| formula | symmetry | theory | result |
|---|---|---|---|
| Ga4In4S3Te9 | No. 36 | ML-HSE06 hybrid DFT | optical permittivity ε_opt 8.0 |
| Cs2NaSb2Y | No. 72 | ML-r2SCAN meta-GGA | optical dielectric constant calculated with r2SCAN 5.9 |
| TaNb2Ga3Pt3O18 | P42nm | ML-HSE06 hybrid DFT | optical permittivity ε_opt 5.6 |
| MgSc3Bi3B2Mo18O40 | P-1 | ML-r²SCANh | optical permittivity ε_opt 5.9 |
| CsNaF4 | I4/mcm | ML-HSE06 hybrid DFT | optical permittivity ε_opt 2.2 |
| Zn2Hg2PbO5 | R3m | ML-r2SCAN meta-GGA | optical dielectric constant calculated with r2SCAN 5.5 |
| IrMgO6Sr3 | No. 12 | ML-HSE06 hybrid DFT | optical permittivity ε_opt 4.3 |
| Ca3Mo2O12Si3 | No. 230 | ML-HSE06 hybrid DFT | optical permittivity ε_opt 3.5 |